Estimates, from a fitted model

# ML-estimated band-gap energy [eV]; ML-estimated ΔH_f [eV/atom]; ML-estimated bulk modulus [GPa]
InBi₂S₄I | 1.47 -0.48 34.7
Sr2Te3O8 | 3.81 -1.95 38.0
InBSeO₂ | 2.64 -1.73 39.2
Ba₃GeSb₂Se₈ | 1.11 -1.17 32.5
MnNbAsS6 | 1.39 -0.67 32.6
In₀.₄Ga₀.₆CuS₂ [I4̄2d] | 1.95 -0.69 79
AgGaS₁.₈Te₀.₂ | 2.45 -0.60 61
Zn₂As₃Nb | 0.87 -0.36 64
Nb₂V₂PbS₁₁ | 0.72 -0.86 38.1
LaBaSeO | 2.20 -2.79 61
In₀.₅P₀.₄₉Ga₀.₅₁As₀.₅ | 1.48 -0.39 72
Si₀.₆Sn₀.₄C | 2.09 0.08 182
KCl₀.₈O₀.₂ | 3.52 -1.98 19.0
Al₂Cu₃O₁₂Si₃ | 3.30 -2.55 165
Sr3Y2WO9 | 3.61 -3.28 133
Na₂SiIn₂Te₆ | 1.76 -0.55 18.7